Hf3Si6Bi2Pd8Au8 (space group P4/mmm) | ML-HSE06 | predicted band gap: 0.00 eV
CuCr2GeSe4 (space group P1, triclinic) | ML-DD-r2SCANH with spin-orbit coupling | predicted band gap: 0.67 eV
BaYAgS3 (space group C2/m, monoclinic) | ML-DD-r2SCANH | predicted band gap: 2.08 eV
BiV2(PO4)3 (space group P21/c, monoclinic) | ML-HSE06 | predicted band gap: 2.96 eV